# Approximate values from a learned model for possibly hypothetical materials

Compound & Symmetry & Method & Bandgap difference (lowest direct − fundamental, DD-r2SCANH) [eV] \\
\hline
LiGeFeTe$_3$ & P3m1 & ML-DD-r2SCANH with spin-orbit coupling & 0.130 \\